{"formula": "Ca2 K4 P4 Si1", "sg": "#9", "xc": "ML-DFT-r2SCAN", "effective hole mass [m_e]": 4}
{"formula": "Al₀.₉Nb₀.₁O₁.₆/single-layer MoS₂ gate stack", "xc": "ML-r2SCAN with hybrid band edges", "remark": "a learned potential made the glass; this method failed a lab check", "conduction band offset (insulator relative to the semiconductor) [eV]": 1.9}
{"formula": "amorphous Cs17Ge24S59", "xc": "ML-r2SCAN+rVV10", "remark": "a learned potential made the glass", "energy of formation from the elements [eV atom⁻¹]": -0.6}
{"formula": "Co solute in Pt at 400 K", "xc": "ML-DFT-r2SCAN", "grain boundary segregation free energy [eV]": 0.0}